{"compound": "Sc13O16", "space_group": "I-42m, tetragonal", "method": "ML-r2SCAN+U", "B0 [GPa]": 174}